Surrogate-model predictions

Task: estimate the ML-HSE06 result for Ge on the Zr sublattice immediately neighbouring P at a site normally held by O in monoclinic ZrO2 (P21/c) (remark: shallow levels aren't counted).
Answer: location of ε(+3/-1) above the valence band edge 2.74 eV

Q: What does ML-HSE06 give for Ge on Si's site next to Ti on Hf's site in hafnon, HfSiO4 (remark: shallow levels aren't counted)?
A: The ε(+1/0) referenced to the valence band edge is 0.25 eV.

Q: What does ML-predicted HSE06 give for the O interstitial adjacent to substitutional Nb on the La site in hexagonal La2O3 (P-3m1)?
A: The charge-conserving binding energy for Nb_La(+2) + O_i(0) → Nb_La–O_i(+2) is 0.23 eV.

Task: estimate the ML-HSE06 result for F on O's site next to interstitial H in fluorite CeO2.
Answer: energy lowering upon pairing, F_O(+1) + H_i(+1) → F_O–H_i(+2) 0.03 eV

Task: estimate the estimated r2SCAN result for the Te_P–V_P complex with charge 0 in GaP (zinc-blende).
Answer: migration energy 3.18 eV

Task: estimate the ML-r2SCAN result for vacancy-mediated N_O (V_O partner) [-1] in ZnO (P63mc) (wurtzite).
Answer: rate-limiting migration barrier 2.72 eV

Q: What does estimated HSE06 give for germanium substituting for aluminum beside substitutional silver on the aluminum sublattice in α-Al2O3?
A: The binding energy (positive if they attract) (Ag_Al(0) + Ge_Al(+1) → Ag_Al–Ge_Al(+1)) is 0.31 eV.

Q: What does ML-HSE06 give for a chromium interstitial beside a C_Al substitution in rhombohedral LaAlO3 (R-3c)?
A: The binding energy of the complex formed via C_Al(+1) + Cr_i(0) → C_Al–Cr_i(+1) is 1.81 eV.